This document contains no calculations or measurements, only machine-learned estimates of what each named method would give. Some random noise has been added.

For B on Cu's site next to C on O's site in Cu2O (Pn-3m), the ML-predicted HSE06 association energy (neutral defects, energy released on pairing) is 2.5 eV.
At the ML-predicted HSE06 level, the binding energy of the complex (positive if bound) for neutral defects for interstitial Au next to interstitial Pt in ceria (CeO2) (Fm-3m) is about 2.2 eV.
This section concerns Te replacing O adjacent to Fe at an interstitial site in B1 magnesia, whose pairing energy for neutral defects (positive means attraction) in ML-predicted HSE06 is 1.9 eV.
For the S–S complex (S_N–S_N) in β-Si3N4, the binding energy (neutral pair from neutral constituents, energy released on pairing) expected from ML-predicted HSE06 is about 0.5 eV.
Within ML-predicted HSE06, the complex binding energy (> 0 is attractive) for neutral pair from neutral constituents for Cl on O's site next to interstitial F in MgO (Fm-3m) comes to 4.3 eV.
We consider a complex of a beryllium dopant on a tungsten site and a tungsten vacancy defect in 2H-WSe2 (No. 194), for which the ML-predicted HSE06 binding energy of the complex (neutral defects, energy released on pairing) is about 1.0 eV.
Based on ML-predicted HSE06, the E_b for neutral defects (energy released on pairing) for Br on P's site next to C on P's site in zinc-blende GaP (F-43m) is estimated at 2.1 eV.
The short answer is that the ML-predicted HSE06 E_b (neutral pair from neutral constituents, energy cost of separating the pair) for a native Sc interstitial paired with a Sb dopant on an O site in cubic Sc2O3 (Ia-3) is about 2.8 eV.
The ML-predicted HSE06 binding energy of the complex (isolated defects minus complex) for neutral defects for the carbon-nitrogen pair ($\mathrm{C_{La}}$–$\mathrm{N_{i}}$) in rhombohedral AlLaO$_{3}$ (R$\bar{3}$c) is 6.2 eV.
Based on ML-predicted HSE06, the binding energy (positive if they attract) (between neutral defects) for an interstitial lithium atom complexed with an yttrium-on-silicon substitution in beta-Si3N4 is estimated at about 4.8 eV.
The association energy (neutral pair from neutral constituents, positive if bound) obtained with ML-predicted HSE06 for S substituting for Se neighboring a Hf interstitial defect in zinc-blende ZnSe (F$\bar{4}$3m) is 0.8 eV.
The ML-predicted HSE06 value of the pair binding energy (energy of the isolated neutral defects minus that of the neutral pair) for substitutional As on the Mo site directly beside a single S atom replacing Se in monolayer MoSe2 is about 0.32 eV.
With the ML-predicted HSE06 functional, the association energy for neutral pair from neutral constituents (energy cost of separating the pair) for a nearest-neighbor Cl_{As}–V_{Al} pair in aluminum arsenide works out to 3.9 eV.
In the case of a Si substitutional on O neighboring an Y substitutional on Hf in m-HfO2, the association energy for neutral pair from neutral constituents (isolated defects minus complex) from ML-predicted HSE06 is about 1.10 eV.
Within the ML-predicted HSE06 approximation, the pairing energy (neutral defects, energy released on pairing) for Ag$_\text{i}$–F$_\text{O}$ in ordered Hf$_{0.5}$Zr$_{0.5}$O$_2$ (Pc, ordered alloy phase) takes the value about 0.2 eV.
Density functional theory with ML-predicted HSE06 puts the neutral binding energy (referenced to the two isolated neutral defects, positive if pairing is favoured) for a complex of an adsorbed Fe atom and an added C atom on top of the layer at nearest-neighbour separation in monolayer MoSe2 at 1.1 eV.
According to ML-predicted HSE06, the pair binding energy (energy cost of separating the pair) for neutral defects for a Mo–Mo defect pair (Mo_i–Mo_Ga) in zincblende gallium antimonide (F-43m, #216) equals 2.08 eV.
The ML-predicted HSE06 prediction for the binding energy (positive if they attract) (between neutral defects) of a complex of arsenic on the oxygen site and fluorine on the oxygen site (AsO–FO) in baddeleyite (ZrO2) is about 2.3 eV.
